Approximate values: calculated results with some random noise added.

[approximate HSE06] The metastable charge-state transition level (+1/0) referenced to the VBM for P(Ge)–P(Ge) in α-quartz germanium(IV) oxide (P3₁21) (remark: the host may rearrange around P_Ge–P_Ge(0)) is about 3.82 eV.
Q: What is the approximate HSE06 metastable charge-state transition level (+1/0) under the CBM for Hᵢ–B(Mg) in MgO (magnesium monoxide)? A: 4.66 eV.
When cobalt in tungsten at 900 K is treated with approximate r2SCAN, the segregation energy at the most favorable site is about -1.71 eV.
Question: For a crystalline HfVN₂ electrode on a-Al₂O₃ (remark: a learned potential made the glass), what is the unrelaxed work of separation in approximate r2SCAN? Answer: 1.45 J/m^2.
Checked the approximate r2SCAN+rVV10 work of separation for Ti₂AlC(0001) [P6₃/mmc] with an As(0001) [R3̄m] overlayer and got 2.1 J/m^2.
Property: impurity segregation energy (interface minus bulk In₀.₅Al₀.₅As); system: Cu as an interstitial at the interface of In0.5Al0.5As on InP(001) (1.43×10¹⁴ per cm²); approximate HSE06 value: about 0.03 eV.
The segregation energy at the most favorable site that approximate r2SCAN assigns to zinc in ruthenium at 750 K is about -0.76 eV.
The binding energy of the complex (neutral pair from neutral constituents, positive if bound) for O(S)–Cl(S) in 2H-tungsten(IV) sulfide, according to approximate HSE06, is 0.1 eV.
The predicted migration barrier in all three dimensions for Mg migration by the vacancy mechanism in Ni (Fm-3m, fcc, on Ni's site, paired with a vacancy of Ni), using approximate r2SCAN, is about 1.03 eV.
Approximate HSE06 binding energy of the complex ((Cu(Zn)-In(Zn))× from Cu(Zn)× + In(Zn)• + e⁻, positive if bound) for In(Zn)–Cu(Zn) in ZnO (zinc monoxide): about 0.45 eV.
Next is the Ga₀.₅In₀.₅As–In₀.₈₇₅Ga₀.₁₂₅As₀.₁₈₇₅P₀.₈₁₂₅ heterointerface, pseudomorphic on InP(001), where approximate HSE06 + spin-orbit coupling puts the valence band offset of In₀.₅Ga₀.₅As with respect to In₀.₈₇₅Ga₀.₁₂₅As₀.₁₈₇₅P₀.₈₁₂₅ at about 0.11 eV.
The value we adopt for the approximate HSE06 binding energy of the complex (neutral pair from neutral constituents, positive if bound) of Zn(In)–F(O) in bixbyite diindium trioxide (Ia3̄) is 2.2 eV.
The approximate r2SCAN result for the charge-state transition level (0/-1) referenced to the VBM of S(N)–S(N) in AlN (aluminium nitride) is 5.1 eV.
Entry for a Fᵢ center in m-zirconium(IV) oxide (remark: F_i(+1) can rearrange into a lower defect; the host may rearrange around F_i(0); F_i can rearrange into a lower defect): approximate HSE06 charge-state transition level (+1/0) under the CBM = 4.4 eV.
With exchange and correlation described by approximate r2SCAN, the impurity segregation energy (interface minus bulk In₀.₅Ga₀.₅As) for substitutional Sc on the Ga or In site at the In₀.₅Ga₀.₅As/InP(001) heterointerface (1.43×10¹⁴ per cm²) is about -0.15 eV.
Approximate HSE06 | N(C)–B(Si) in 4H-carborundum | binding energy of the complex (neutral pair from neutral constituents, positive if bound) | 3.75 eV
The approximate HSE06 data give the max. ETS over solute jumps for V(Al)-mediated Mg(Al) diffusion in θ-aluminum(III) oxide (charge state -4) as about 2.17 eV.
